Surrogate-model predictions

Al-terminated Ta2AlC (0001) with a cadmium (0001) overlayer by ML-predicted r2SCAN+rVV10 (remark: this method has passed no lab check, and failed one on pairs that react) => W_sep 1.75 J/m^2
orthorhombic SrSi6N8 (010) with a rhombohedral nickel carbide (11-23) overlayer by ML-predicted r2SCAN+rVV10 (remark: this method failed a lab check: work of separation) => W_sep 2.42 J/m^2
tetragonal dimolybdenum nitride (101) with an orthorhombic hafnium monosilicide (001) overlayer by ML-predicted r2SCAN+rVV10 => W_sep 3.94 J/m^2
Fd-3m Fe3O4(100) on Fm-3m Co2FeAl(100) by ML-predicted r2SCAN+rVV10 => W_sep 3.22 J/m^2
Cmcm TiSi2(021) on Pm-3m TiRu(110) by ML-predicted r2SCAN+rVV10 => W_sep 3.99 J/m^2
cubic LuIr2 (110) with a hexagonal Ti2GaC (10-10) overlayer by ML-predicted r2SCAN+rVV10 => W_sep 3.43 J/m^2
cubic Ba3SnO (100) with an orthorhombic zirconium monosilicide (001) overlayer by ML-predicted r2SCAN+rVV10 => W_sep 1.29 J/m^2
tetragonal manganese aluminum (001) with a cubic LaMg2 (100) overlayer by ML-predicted r2SCAN+rVV10 => W_sep 2.63 J/m^2
cubic potassium (100) with a tetragonal ditantalum boride (001) overlayer by ML-predicted r2SCAN+rVV10 => W_sep 1.14 J/m^2
cubic PrMg2 (111) with a hexagonal titanium diboride (0001) overlayer by ML-predicted r2SCAN+rVV10 => W_sep 4.07 J/m^2
cubic trinickel silicide (100) with a cubic erbium antimonide (100) overlayer by ML-predicted r2SCAN+rVV10 => W_sep 2.79 J/m^2
monoclinic arsenic telluride (001) with a rhombohedral iridium trifluoride (0001) overlayer by ML-predicted r2SCAN+rVV10 => W_sep 1.36 J/m^2
P63/mmc Ti2AlN(10-10) on C2/m SrBi2O4(100) by ML-predicted r2SCAN+rVV10 (remark: this method failed a lab check: work of separation) => W_sep 0.73 J/m^2
Cmmm BiTi8O7(010) on P6/mmm TiB2(0001) by ML-predicted r2SCAN+rVV10 => W_sep 3.65 J/m^2
orthorhombic diniobium carbide (100) with a tetragonal V3B2 (100) overlayer by ML-predicted r2SCAN+rVV10 => W_sep 5.32 J/m^2
P21/c SrBiO3(011) on Pnma TcP3(100) by ML-predicted r2SCAN+rVV10 => W_sep 1.73 J/m^2